Ca2Mn4Ge3Sb (P-4m2)
functional: ML-r²SCAN
figure of merit ρ_0λ: 36 ×10⁻¹⁶ Ω m²

Hf6ScTiAl8Ga8 (I4mm)
functional: ML-r²SCAN
figure of merit ρ_0λ: 23 ×10⁻¹⁶ Ω m²

ordered AuMg2Ga0.5Al0.5 (P-3m1, trigonal)
functional: ML-r²SCAN
figure of merit ρ_0λ: 18 ×10⁻¹⁶ Ω m²

La5Co6 (Cmmm, orthorhombic)
functional: ML-r²SCAN
figure of merit ρ_0λ: 52 ×10⁻¹⁶ Ω m²

Ta6Mo5Fe (I4/mmm, tetragonal)
functional: ML-r²SCAN
figure of merit ρ_0λ: 12 ×10⁻¹⁶ Ω m²

Cu2TaAl (P3m1, trigonal)
functional: ML-r²SCAN
figure of merit ρ_0λ: 18 ×10⁻¹⁶ Ω m²

Ti10As15P26Pd18 (C2/m, monoclinic)
functional: ML-r²SCAN
figure of merit ρ_0λ: 38 ×10⁻¹⁶ Ω m²

Ag5Ge (Cmmm)
functional: ML-r²SCAN
figure of merit ρ_0λ: 11 ×10⁻¹⁶ Ω m²

SrZn2 (Imma)
functional: ML-r²SCAN
figure of merit ρ_0λ: 19 ×10⁻¹⁶ Ω m²

MnF5Pt6 (P2/m, monoclinic)
functional: ML-r²SCAN
figure of merit ρ_0λ: 21 ×10⁻¹⁶ Ω m²

SnMgAu14 (P4/mmm, tetragonal)
functional: ML-r²SCAN
figure of merit ρ_0λ: 12 ×10⁻¹⁶ Ω m²

CaTi4Ir5 (P4/mmm, tetragonal)
functional: ML-r²SCAN
figure of merit ρ_0λ: 14 ×10⁻¹⁶ Ω m²

Ge6AsTe3Se2 (C2/m, monoclinic)
functional: ML-r2SCAN+rVV10
figure of merit ρ_0λ: 22 ×10⁻¹⁶ Ω m²

V2B5 (C2/m)
functional: ML-r²SCAN
figure of merit ρ_0λ: 12 ×10⁻¹⁶ Ω m²

YNb2ZnFe8 (F-43m)
functional: ML-r²SCAN
figure of merit ρ_0λ: 20 ×10⁻¹⁶ Ω m²

ScHgC (Cmmm, orthorhombic)
functional: ML-r²SCAN
figure of merit ρ_0λ: 17 ×10⁻¹⁶ Ω m²

CaMg2Ru2 (C2/m)
functional: ML-r²SCAN
figure of merit ρ_0λ: 24 ×10⁻¹⁶ Ω m²

Ca3Ba6PtB2 (R-3m, rhombohedral)
functional: ML-r²SCAN
figure of merit ρ_0λ: 45 ×10⁻¹⁶ Ω m²

Zr4In5Ga14Cu7Ir9 (Pnnm, orthorhombic)
functional: ML-r²SCAN
figure of merit ρ_0λ: 29 ×10⁻¹⁶ Ω m²

TaPdVMo (Imm2, orthorhombic)
functional: ML-r²SCAN
figure of merit ρ_0λ: 12 ×10⁻¹⁶ Ω m²

ScCu2Ga4 (R-3m, rhombohedral)
functional: ML-r²SCAN
figure of merit ρ_0λ: 14 ×10⁻¹⁶ Ω m²

La3Sc2Hf7 (Cmmm, orthorhombic)
functional: ML-r²SCAN
figure of merit ρ_0λ: 17 ×10⁻¹⁶ Ω m²

AgCu8Se6 (R-3, rhombohedral)
functional: ML-r²SCAN
figure of merit ρ_0λ: 28 ×10⁻¹⁶ Ω m²

Mg5Ce3Ti8 (R-3m, rhombohedral)
functional: ML-r2SCAN+U
figure of merit ρ_0λ: 34 ×10⁻¹⁶ Ω m²

FeIrRh4 (Pmmm, orthorhombic)
functional: ML-r²SCAN
figure of merit ρ_0λ: 8 ×10⁻¹⁶ Ω m²

PdPt2Ca (R-3m, rhombohedral)
functional: ML-r²SCAN
figure of merit ρ_0λ: 17 ×10⁻¹⁶ Ω m²

Fe6Pt2Sn (Immm, orthorhombic)
functional: ML-r²SCAN
figure of merit ρ_0λ: 13 ×10⁻¹⁶ Ω m²

Rh3Pt7 (P4/nmm, tetragonal)
functional: ML-r²SCAN
figure of merit ρ_0λ: 5.7 ×10⁻¹⁶ Ω m²

Pd8GaAg2 (C2/m)
functional: ML-r²SCAN
figure of merit ρ_0λ: 14 ×10⁻¹⁶ Ω m²

Yb2AlAs3 (Pnma, orthorhombic)
functional: ML-r²SCAN
figure of merit ρ_0λ: 47 ×10⁻¹⁶ Ω m²

NbVCo (P4/nmm, tetragonal)
functional: ML-r²SCAN
figure of merit ρ_0λ: 12 ×10⁻¹⁶ Ω m²

Gd4Al5Zn3GaHg2 (R3c, rhombohedral)
functional: ML-r²SCAN
figure of merit ρ_0λ: 34 ×10⁻¹⁶ Ω m²